Surrogate-model predictions

monoclinic ZrO2, Fe on Zr's site next to Nb on Zr's site by ML-HSE06 -> binding energy for E_F pinned at the conduction band's bottom -0.29 eV
HfO2 in Pca21, nearest-neighbor pair of rhenium substituting for hafnium and fluorine substituting for oxygen by estimated HSE06 -> binding energy of the complex formed via F_O(+1) + Re_Hf(-3) → F_O–Re_Hf(-2) 0.83 eV